ML-DFT-r2SCAN gives a Tc₃Ru electrode on Al₂O₃ (remark: a learned potential made the glass) an unrelaxed interfacial separation energy per unit area of 2.01 J m⁻². ML-r2SCAN+rVV10 gives Mo(110) on an ε-TaN-type TaN(101̄1) substrate (remark: this method failed a lab check) a work of separation (WoS) of 4.12 J m⁻². ML-DFT (LDA) gives a (103)-oriented surface of Nb₂Al₂SiPd [P4/mmm] a work function of 4.66 eV. ML-r2SCAN+rVV10 with HSE06 band edges gives an Ag-on-Mg substitution in Sr₂MgBi₂ [Cmc2₁] (in the growth that favours it most) (remark: further charges may be stable) a defect formation energy at mid-gap of 0.47 eV. ML-DFT-PBEsol gives the (110) surface of ZnTi4N5 [I4/m] a work function of 3.19 eV. ML-r2SCAN+rVV10 gives amorphous Si₀.₃₇Y₀.₂₈B₀.₂₄Al₀.₁₁O₀.₄₃N₀.₈₄ (remark: a learned potential made the glass) a ΔEf of -1.92 eV per atom. ML-DFT-PBEsol predicts that CsAg2VSe3S [P1] has a predicted energy band gap of 0.54 eV. an ML model of the study of a defect (r2SCAN+rVV10, against HSE06's band edges) gives a Sb-on-S substitution in Li₂SiS₃ [Cmc2₁] (remark: further charges may be stable) a defect formation enthalpy at mid-gap EF under the growth conditions most favourable to the defect of 1.81 eV.